CaB2C6 (Cmmm, #65) by ML-DFT (r2SCAN) -> plasma energy 3.7 eV
crystalline TiZrC2 on amorphous ZrO2 with 7 O/nm² between them by ML-DFT (r2SCAN) (remark: a learned potential made the glass; this method failed a lab check) -> effective gate work function φm,eff 3.7 eV
Pnnm RuAs2(001) on I4/mcm SrS2(112) by ML-r²SCAN+rVV10 with HSE06 band edges -> valence band offset Ev(RuAs2) − Ev(SrS2) 0.4 eV
In0.0625Al0.9375As0.5P0.5–InxAl1−xAs (x = 0.4375) heterointerface, coherently strained to (001)-oriented GaAs by ML-HSE06 + spin-orbit coupling (remark: this method failed a lab check) -> conduction band offset Ec(In0.4375Al0.5625As) − Ec(In0.0625Al0.9375As0.5P0.5) 0.2 eV
GaSO3Cl2F (001) (P-1, #2), from the bulk band edges by ML-hybrid DFT (HSE06) -> ionization energy 9.2 eV
SrVZn2B2O8 (1-20) (P1, #1), from the bulk band edges by ML-r²SCAN+U -> ionization energy 5.5 eV
Hf3Al2Ga2Ni8MoAu2 (P-6m2, #187) by ML-DFT (r2SCAN) -> estimated E_gap 0.0 eV
La3Sc3Sn2Ge4 (lanthanum scandium tin germanide) (P4mm, #99) by ML-DFT (r2SCAN) -> bulk elastic modulus 68 GPa
LuTi2Ga2 intermetallic (Pmmn, #59) by ML-DFT (PBEsol) -> intrinsic resistivity at 300 K 95 uOhm cm
Ti5N4 (titanium nitride) (C2/c, #15), (110)-oriented surface by ML-DFT (r2SCAN) -> vacuum work function 3.3 eV
RaScAtO6 (P312, #149) by ML-hybrid DFT (HSE06) -> estimated E_gap 2.7 eV
MgBe4Te5 (magnesium beryllium telluride) (I-4m2, #119) by ML-r²SCAN+rVV10 -> hole eff. mass 0.5 m0